Co$_{2}$CGe (space group Fm$\bar{3}$m), (100) surface / ML-DFT-r2SCAN / E$_{vac}$ − E$_{F}$: 4.76 eV